A fitted model's guesses for known or invented materials (not simulated directly).

(202̄1) ZrGe₃ surface (space group No. 187) by ML-RPBE -> adsorption energy of O by RPBE -0.87 eV